| formula | space group | method | electron-phonon resistivity at 300 K [μΩ cm] |
|---|---|---|---|
| Pt3In | Pm-3m | ML-DFT-r2SCAN | 20.9 |